Estimates, from a fitted model

Similarly, the ML-estimated shear modulus of BaNdFeLi<sub>0.75</sub>Cu<sub>0.25</sub>O<sub>5.08</sub> is 55 GPa.

Note that the room-temperature ML-estimated shear modulus of MgCrSn is 32.8 gigapascals.

Thanks — so Ba0.92Ni4Sb5.6Sn6.4 has an ML-estimated rigidity modulus of 43.1 GPa, right?